A fitted model's guesses for possibly hypothetical materials (not simulated directly):

At the ML-DFT-HSE06 level, TaCa₄O₄ (P4/nmm) shows a predicted electronic band gap of 0.00 eV.
According to an ML model of the study of adsorption in HSE06 (starting from r²SCAN's structures), a (130)-oriented Nb₄AsC₂ surface (Cmcm) has an O adsorption energy (HSE06) of -1.87 eV.
According to ML-DFT-r2SCAN, a (0001)-oriented Sn₂Co₃ surface (R-3m) has a DFT-r2SCAN H₂O adsorption energy of -0.36 eV.
According to ML-DFT-r2SCAN, Mo₂RhAgO₈ (P-3m1) (remark: without LO-TO splitting) has a highest Γ-point phonon frequency of 969 1/cm.